# Estimates from a network trained on simulations for possibly hypothetical materials

ML-r²SCAN predicts that the (Au_Pt + Pt_Au) defect complex in AuPtY2 [P4/mmm] (charge: 0) has an antisite pair formation energy (nearby sites) of 0.09 eV.